Neural-network predictions (not calculations)

ML-r²SCAN run on tetragonal BeCdGe2Sb4 [I-4, no. 82] finished: static ε_r = 18
ML-r²SCAN run on melt-quenched amorphous SiMgON (24.9 at.% Si, 17.3 at.% Mg, 38.7 at.% O and 19 at.% N) (remark: a learned potential made the glass) finished: energy of formation = -2.3 eV per atom
ML-r2SCAN+rVV10 run on rhombohedral AsBrNF [R3m, no. 160] finished: hole effective mass m_p* = 1.9 m₀
ML-HSE run on melt-quenched amorphous SiLaON (29.8 at.% Si, 7 at.% La, 49.3 at.% O and 13.9 at.% N) (remark: a learned potential made the glass) finished: estimated band gap including tail states = 4.6 eV
ML-r2SCANh run on rhombohedral cadmium orthovanadate (Cd3V2O8) [R-3m, no. 166] finished: optical dielectric constant = 4.1
ML-r2SCAN+rVV10 run on melt-quenched amorphous Se-Sb-P (12 at.% Sb and 7 at.% P, balance Se) (remark: a learned potential made the glass) finished: mass density (ρ) = 4.4 g/cm³
ML-r2SCAN+rVV10 with HSE06 band edges run on cubic BaSe(100) contacted by bcc Nb(110) (remark: this method failed a lab check) finished: Schottky barrier height for electrons = 0.1 eV
ML-r²SCAN run on Ta3Ti12B8N11 [P-1] finished: estimated VBM–CBM gap = 0.0 eV
ML-r²SCAN run on cubic SbZn [Fm-3m, no. 225] finished: bulk resistivity at room temperature = 17 μΩ·cm
ML-RPBE run on rhombohedral Sc2CuSe [R-3m, no. 166], (10-14)-oriented surface finished: DFT-RPBE adsorption energy E_ads of C = 2.0 eV
ML-r2SCANh run on cubic K2LiAlCl6 [Fm-3m, no. 225] finished: optical dielectric constant = 2.7
ML-r²SCAN run on orthorhombic Fr3OsH7 [Fmm2, no. 42], T = 300 K finished: isotopically pure lattice thermal conductivity = 1.3 W m-1 K-1
ML-r²SCAN run on trigonal Ba2TlAlO6 [P-3m1, no. 164] finished: K_0 = 100 GPa
ML-r²SCAN run on amorphous Si44Ti28La19Al9 oxide (remark: a learned potential made the glass) finished: energy of formation = -3.1 eV per atom
ML-r2SCAN+rVV10 run on amorphous Mg83Pd12Ti5 oxide (remark: a learned potential made the glass) finished: Young's modulus (Y) = 122 GPa
ML-r2SCAN with hybrid band edges run on film of a-Si0.6Sn0.4O2 on GaN (remark: a learned potential made the glass; this method failed a lab check) finished: conduction band discontinuity (insulator minus the semiconductor) = 0.7 eV
ML-HSE run on rhombohedral Y8CAs3Se3 [R-3m, no. 166] finished: estimated VBM–CBM gap = 0.0 eV
ML-r²SCAN run on a-Co-Zr-B (25 at.% Zr and 21 at.% B, balance Co) (remark: a learned potential made the glass) finished: formation energy E_f = -0.2 eV per atom
ML-r2SCAN+rVV10 with HSE06 band edges run on orthorhombic KSi3As3 [Pbam, no. 55], Ba_K defect (remark: further charges may be stable) finished: (+1/0) thermodynamic transition level above the valence band edge = 1.6 eV
ML-r2SCAN with hybrid band edges run on amorphous Ga0.8Al0.2O1.5 on GaP (remark: a learned potential made the glass; this method failed a lab check) finished: conduction band discontinuity (insulator minus the semiconductor) = -0.2 eV
ML-r2SCAN+rVV10 run on CsCl-type TbZn(100)/cubic Ge(110) stack (remark: this method failed a lab check) finished: interfacial work of separation = 2.9 J/m²
ML-r²SCAN run on melt-quenched amorphous aluminum scandium barium boron oxide (Al0.45Sc0.23Ba0.22B0.1O1.39) (remark: a learned potential made the glass) finished: DC dielectric constant = 11
ML-r²SCAN run on orthorhombic BaAu2GeS4 [I222, no. 23], (010)-oriented surface finished: valence band maximum below the vacuum level = 5.9 eV
ML-r²SCAN run on cubic BeCo2Cu8Si3Pt9 [F-43m, no. 216] finished: K_0 = 205 GPa